Approximate values from a learned model.

According to ML-r²SCAN, RbNiUS<sub>4</sub> (P2<sub>1</sub>/m) has a degree of transport spin polarisation of 10 %.